Formula & Space group & Functional & Remark & Result \\
\hline
In0.1875Ga0.8125As0.625Sb0.375/InP heterostructure, strained to InP (001) & - & ML-HSE06 with spin–orbit coupling & this method failed a lab check & conduction band discontinuity ΔE_c (positive if higher in InP) 0.03 eV \\
BaLaNb2O6 & Cmmm & ML-r2SCAN, from the Fermi surface & - & average plasma frequency ω_p 3.65 eV \\